Machine-learning estimates, not calculations

{"compound": "Zr5Te6(10-11) (P-3m1)/Ta2Te3(20-1) (C2/m) interface", "method": "estimated r2SCAN+rVV10", "work of interfacial separation [J m⁻²]": 0.36}